Surrogate-model predictions

crystal, symmetry, case, theory, remark, result
zinc-blende ZnS, "F-43m, #216", "Co(i) migration, q=0", ML-r²SCAN, -, migration barrier 0.39 eV
sapphire (aluminum(III) oxide), -, carbon atom occupying an oxygen lattice site paired with a tin atom occupying an aluminum lattice site, ML-predicted HSE, shallow levels aren't counted, E(3-/-) - E_VBM 7.14 eV